Machine-learning estimates, not calculations

Calculations on the (Si_Ga–Clᵢ) defect complex in zinc-blende gallium(III) phosphide with ML-HSE yield a pair binding energy (energy released on pairing) for Fermi level at the conduction band minimum of 0.67 eV.